Machine-learning estimates, not calculations

diamond cubic Si, first-neighbour pair formed by one Fe atom in an interstitial position and a vacant Si site | estimated HSE06 (remark: shallow levels aren't counted) | transition level below conduction band (-1/-2) 0.04 eV
4H-SiC, C on Si's site next to interstitial Co | estimated HSE06 (remark: shallow levels aren't counted) | ε(+2/+1) − E_V 1.11 eV
B3 AlAs, Ca_Al-O_As complex | ML-HSE06 | energy lowering upon pairing, Ca_Al(-1) + O_As(0) → Ca_Al–O_As(-1) 1.31 eV
α-Al2O3, nearest-neighbour pair of one Y atom in place of a host Al atom and B on the Al sublattice | estimated HSE06 (remark: shallow levels aren't counted) | transition level above valence band (0/-2) 7.11 eV
SiGe, ordered as zinc blende (the real alloy is random), Mg occupying one Si site directly beside substitutional P on the Si site | surrogate HSE06 | complex binding energy for total charge 0 0.44 eV
monoclinic ZrO2, Sc on Zr's site next to interstitial N | ML-predicted HSE06 (remark: shallow levels aren't counted) | thermodynamic charge transition level (+1/0) from the valence band 2.25 eV
C (Fd-3m), extra, interstitial Li atom beside Ti in place of one C atom | ML-predicted HSE06 (remark: shallow levels aren't counted) | 0/-1 thermodynamic level (from VBM) 4.52 eV
wurtzite AlN (P63mc), Ta_Al-Zr_Al pair | estimated HSE06 | binding energy for all-neutral constituents 1.24 eV
InGaZnO4 (P2/m), one Al atom in place of a host Ga atom in the first coordination shell of P at a site normally held by O, an ordered alloy | ML-predicted HSE06 (remark: shallow levels aren't counted) | ε(+3/+1) above the valence band maximum 1.49 eV
zinc-blende GaAs (F-43m), nearest-neighbour pair of the C-on-As substitution and substitutional Na on the Ga site | ML-predicted HSE06 | pair binding energy at total charge -3 -0.47 eV
TiO2 (I41/amd), vanadium migration by the interstitial mechanism, anatase, charge +3 | ML-DFT-HSE06 | migration barrier 1.33 eV
Y2O3 (Ia-3), F_int in the +1 charge state, bixbyite | ML-predicted HSE06 | long-range migration barrier 2.36 eV
wurtzite ZnO (P63mc), nearest-neighbor pair of a Cl_O substitution and As in place of one Zn atom | surrogate HSE06 (remark: shallow levels aren't counted) | transition level for +4/+2 relative to the VBM 0.74 eV
beta-Ga2O3 (C2/m), N_O-Sn_Ga complex | surrogate HSE06 | equilibrium binding energy at mid-gap 0.38 eV
rutile SnO2 (P42/mnm), Mg at a site normally held by Sn in the first coordination shell of F at an interstitial site | surrogate HSE06 | binding energy (positive if they attract) (between neutral defects) 1.19 eV
HfZrO4 (Pc), Ta substituting for Hf next to a F interstitial, an ordered alloy | surrogate HSE06 | binding energy (positive if they attract) (Fermi level at mid-gap) 0.24 eV
wurtzite GaN, C-on-N substitution paired with the Cl_i defect at nearest-neighbour distance | surrogate HSE06 | charge-neutral pair binding energy 3 eV
ferroelectric orthorhombic HfO2, substitutional In on the Hf site and a vacancy left by a missing Hf atom side by side | ML-HSE06 (remark: shallow levels aren't counted) | -2/-3 transition level relative to the CBM (downward) 4.06 eV
tungstenite (WS2) (P63/mmc), Be substituting for W paired with a S atom at an interstitial site | ML-HSE06 (remark: shallow levels aren't counted) | transition level for -1/-2 relative to the VBM 0.89 eV
BN (F-43m), nearest-neighbor pair of Ti in place of one B atom and Hf substituting for B | estimated HSE06 (remark: shallow levels aren't counted) | ε(+1/0) − E_V 3.99 eV
YF3, interstitial Pt atom in charge state 0, orthorhombic | ML-estimated HSE06 | migration enthalpy 1.17 eV
α-quartz SiO2, one Mg atom in place of a host Si atom immediately neighbouring Lu occupying one Si site | ML-predicted HSE06 | binding energy of the complex formed via Lu_Si(0) + Mg_Si(+1) → Lu_Si–Mg_Si(+1) 2.6 eV
rock-salt MgO, complex of Al at a Mg site and an extra, interstitial Co atom | surrogate HSE06 (remark: shallow levels aren't counted) | depth of the +2/+1 level below the CBM 1.63 eV
bulk 2H-tungsten(IV) selenide, vanadium interstitial migration, q=+2 | estimated r²SCAN | migration barrier 1.43 eV